Surrogate-model predictions

When a single Mg atom replacing Ca immediately neighbouring C at a site normally held by F in CaF2 [Fm-3m] is calculated with surrogate HSE06 (remark: shallow levels aren't counted), the ε(+3/+1) referenced to the valence band edge is 4.24 eV.